Q: What does ML-DFT (LDA) give for the (110) surface of Ti2Sn in I4/mcm?
A: The E_surf is 1.70 J m⁻².

Task: estimate the ML-DFT-r2SCAN result for orthorhombic Zr2Si(011) in Immm, no. 71.
Answer: E_surf 1.92 J m⁻²